Estimates, from a fitted model

For each compound: ML-estimated elastic constant c11 [GPa]; ML-estimated α_L [×10⁻⁶ K⁻¹]; ML-estimated atomic volume Ω [Å³]; ML-estimated formation enthalpy [eV/atom]; ML-estimated point of fusion [kelvin]
Rb<sub>6</sub>SN<sub>4</sub> | 30.7 32.7 28 -0.35 698
NiVMo | 349 8.8 13.3 -0.14 1734
Zr4ScN5 | 507 8.0 11.9 -2.0 3213